Formula & Symmetry & Theory & Debye temperature θ_D from the average phonon frequency [K] \\
\hline
Sr₂Pt(SH)₈ & No. 14 & ML-r2SCAN & 1289 \\
KPdPaSe₃ & No. 63 & ML-r²SCAN+rVV10 & 235 \\